Values estimated by a neural network for materials that may not exist (not first-principles results).

La2C2Cl in C2/c was studied in ML-r2SCAN meta-GGA, where its formation energy per atom equals -1.11 eV per atom.